Machine-learning estimates, not calculations

Formula	Space group	System	Method	Result
β-Ga2O3	-	Ni-on-Ga substitution next to one K atom in an interstitial position	ML-estimated HSE06	fixed-charge binding energy (q = 0) 0.66 eV
α-quartz SiO2	-	interstitial C beside substitutional Nb on the Si sublattice	ML-predicted HSE06	neutral-state association energy 1.9 eV
ZrSiO4	I41/amd	C-on-Zr substitution next to the Mo_Zr substitutional defect	ML-estimated HSE06	energy gain upon C_Zr(-3) + Mo_Zr(-1) → C_Zr–Mo_Zr(-4) 0.47 eV
InGaZnO4	P2/m	nearest-neighbor pair of a missing In atom and O substituting for In, an ordered alloy	estimated HSE06	defect-pair binding energy for O_In(0) + v_In(-3) → O_In–v_In(-3) 0.65 eV
HfZrO4	Pc	complex of a Mn_Hf substitution and Ti substituting for Hf, an ordered alloy	ML-predicted HSE06	complex binding energy, Mn_Hf(-1) + Ti_Hf(0) → Mn_Hf–Ti_Hf(-1) 0.18 eV
diamond cubic Si	Fd-3m	interstitial F next to interstitial Si	ML-estimated HSE06	reaction energy gain for F_i(-1) + Si_i(0) → F_i–Si_i(-1) 1.66 eV
wurtzite GaN	-	C on N's site next to Te on N's site	surrogate HSE06	association energy for C_N(0) + Te_N(+2) → C_N–Te_N(+2) 1.3 eV
zinc-blende ZnSe	-	1NN complex of Zr at a site normally held by Zn with the H interstitial	ML-estimated HSE06	fixed-charge binding energy (q = +3) -0.63 eV